Estimates for ideal, clean interfaces

Task: estimate the surrogate r2SCAN+rVV10 result for R-3m KNdTe2(10-11) grown on Pc Ag2ZnSiO4(010).
Answer: interfacial work of separation 0.85 J/m2

Task: estimate the surrogate r2SCAN+rVV10 result for P63/mmc Nb2AlC(0001) grown on R3m InSe(0001) (remark: this method failed a lab check: work of separation).
Answer: interfacial work of separation 2.23 J/m2